Q: What does ML-r2SCAN give for a neutral O monovacancy in KErO2 (R-3m, #166) (under oxygen-rich conditions)?
A: The formation enthalpy is 7.35 eV.

Q: What does ML-r²SCAN+rVV10 give for Pd2Rh2Cu (R-3m, #166)?
A: The estimated band gap Eg is 0.00 eV.

Task: estimate the ML-r²SCAN+rVV10 with HSE06 band edges result for Ru(0001)/single-layer PtTe2 (remark: this method failed a lab check).
Answer: Schottky barrier to the conduction band 1.03 eV

Q: What does ML-r2SCAN give for Re3IrRu2W2 (110) (Fd-3m, #227)?
A: The work function is 4.74 eV.

Task: estimate the ML-r²SCAN with HSE06 band edges result for an Al monovacancy in ordered Sc0.125Al0.875N (Cm, #8) (optimal growth conditions for forming the defect) (remark: further charges may be stable).
Answer: midgap formation energy 6.12 eV

Q: What does ML-HSE06 give for Al2NbO5 (Pnnm, #58)?
A: The electronic part of the relative permittivity (εel) is 3.94.

Task: estimate the ML-r2SCAN result for a-PN (atomic ratio P:N = 67:33, ρ = 2.301 g/cm³) (remark: a learned potential made the glass).
Answer: zero-frequency dielectric constant 11.5

Q: What does ML-r²SCAN+rVV10 give for a-W–La–In–O (15.4 at.% W, 9.8 at.% La, 5.5 at.% In and 69.2 at.% O) (remark: a learned potential made the glass)?
A: The formation energy per atom (E_form) is -2.67 eV/atom.

Q: What does ML-r2SCAN give for a-Sr–Si–La–O (17.3 at.% Sr, 16.1 at.% Si, 6.8 at.% La and 59.8 at.% O) (remark: a learned potential made the glass)?
A: The formation energy per atom (ΔEf) is -3.27 eV/atom.

Task: estimate the ML-r²SCAN+rVV10 with HSE06 band edges result for a Li monovacancy in Rb2LiSb (Cmcm, #63) (optimal growth conditions for forming the defect) (remark: further charges may be stable).
Answer: midgap formation energy 0.45 eV

Task: estimate the ML-HSE06 result for La2Ti4O11 (P63/m).
Answer: electronic part of the relative permittivity (εel) 4.81

Task: estimate the ML-r²SCAN+U result for BiCrTiO6 (P4_2nm, #102) (remark: without LO-TO splitting).
Answer: ω_max(Γ) 747 cm⁻¹